Estimates, from a fitted model

For each compound: ML-estimated band gap [eV]; ML-estimated bulk modulus [GPa]
Ge0.43Sn0.57Sb2Te4: 0.38 33.9
Ge2Sb2Se0.75Te4.25: 0.57 39.8
Ba0.99Ca0.01Er2Te4 (Pnma): 1.46 41.7
CsTb9Hg4Se18: 1.51 51
Ca2SrN2: 2.37 69
Ba2LaAlTe5: 1.53 32.4
ZnCd3(SeCl2)2: 2.85 33.5
Nd1.9Pr0.1Te3: 0.96 57